Machine-learning estimates, not calculations

crystal  space group  system  theory  result
rhombohedral LiTaO3  -  N interstitial in charge state -1  ML-r2SCAN  migration barrier 0.88 eV
zircon, ZrSiO4  -  +2 state of Ge interstitial  surrogate HSE06  energy barrier for diffusion (excluding formation) 0.63 eV
SnO  P4/nmm  Hf on interstitial sites carrying total charge +4, tetragonal  ML-predicted r2SCAN  long-range migration barrier 1.35 eV
Cu2O  Pn-3m  P on interstitial sites in charge state +1, cuprite  ML-HSE06  kinetic barrier to long-range diffusion 0.92 eV
3C-SiC  -  P interstitial carrying total charge 0  ML-predicted r2SCAN  diffusion barrier 1.53 eV
In2O3  Ia-3  Al_i in the +1 charge state, bixbyite  ML-estimated r2SCAN  migration enthalpy 1.32 eV
silicon  -  Zr interstitial with charge +1  ML-estimated HSE06  diffusion barrier 2.42 eV
zinc-blende ZnS  -  interstitial Te in charge state 0  surrogate r2SCAN  kinetic barrier to long-range diffusion 0.73 eV
Ge  -  Te_Ge–V_Ge pair [0], diamond-cubic  ML-estimated r2SCAN  hopping barrier for long-range diffusion 1.3 eV
NiSi  Pnma  F_Ni–V_Ni complex, orthorhombic  ML-r2SCAN  hopping barrier for long-range diffusion 2.1 eV
bixbyite Sc2O3  -  F_O–V_O complex [+3]  surrogate r2SCAN  rate-limiting migration barrier 1.05 eV
Al2O3  -  0 state of Mo in interstitial configuration, θ-phase  ML-r2SCAN  migration barrier 0.42 eV
InP  -  P-site Te with an adjacent P vacancy carrying total charge +2, zinc-blende  ML-predicted r2SCAN  energy barrier for diffusion (excluding formation) 2.59 eV
GeO2  P42/mnm  interstitial Cr diffusion, rutile, charge +3  ML-HSE06  migration barrier 1.45 eV
GaP  F-43m  S atom at an interstitial site [0], zinc-blende  surrogate r2SCAN  activation energy for migration 0.99 eV
GaSb  F-43m  niobium migration by the vacancy mechanism, zinc-blende, on Ga's site, paired with a vacancy of Ga, charge -2  surrogate HSE06  migration barrier 1.89 eV